Machine-learning estimates, not calculations

ML-predicted r2SCAN+rVV10 gives Cu₃Au(111) grown on LaMg₂(111) a work of separation (WoS) of 2.46 J/m2.